Machine-learning estimates, not calculations

the P4/mmm FePt (001)/F-43m LiZnP (110) interface was studied in ML-predicted r2SCAN+rVV10 (remark: this method failed a lab check: work of separation), where its W$_{sep}$ equals 3.04 J/m2.

Within ML-predicted r2SCAN+rVV10, the Pnma CoB (110)/I4/mcm CuAl$_2$ (101) interface is found to have a W$_{sep}$ of 3.75 J/m2.

Within ML-predicted r2SCAN+rVV10, the P6$_3$/mmc Ho (0001)/I4/mcm CoSn$_2$ (110) interface is found to have a W$_{sep}$ of 2.99 J/m2.

the Immm Na$_2$PtO$_2$ (001)/Fm-3m Li$_2$Te (110) interface was studied in ML-predicted r2SCAN+rVV10, where its W$_{sep}$ equals 0.95 J/m2.